Estimates, from a fitted model

Columns: ML-estimated static dielectric constant ε_s; ML-estimated thermal conductivity [W/(m K)]; ML-estimated formation energy [eV/atom]; ML-estimated mean atomic volume [Å³ per atom]
Cu0.09Ba0.91MnO3: 27 2.22 -2.50 13.00
CuGeSeO6: 9 5.00 -1.12 11.86
CaHS5SeTl: 14 0.73 -0.59 22.2
NbO6SmTi: 34 2.05 -3.35 12.49
cubic Be0.07Mg0.93O (space group No. 225): 10 20.0 -3.11 9.18
F4InK: 7.2 2.77 -2.90 15.87
Ca2CdO6W: 22 2.35 -2.63 12.70
Bi3Ca4O10Y: 21 1.37 -2.50 15.83
RbCrCl4: 5.1 1.14 -1.72 26.7
Lu0.38Bi0.62FeO3: 40 2.76 -2.00 12.10
Rb0.05NaAg0.95MoO4: 7.9 1.12 -1.71 14.38
Ba2Sr0.82Zn0.18WO6: 23 1.62 -2.95 15.19
MgMnNd2Ni2O8: 16 2.42 -2.62 11.15
Ba0.86Ca0.14ZrO3: 53 4.09 -3.68 14.56